Machine-learning estimates, not calculations

ML-HSE06 run on zinc-blende SiGe, nearest-neighbor pair of a Li interstitial and a B atom occupying a Si site, an ordered alloy finished: binding energy (attraction positive) for B_Si(-1) + Li_i(+1) → B_Si–Li_i(0) = 0.36 eV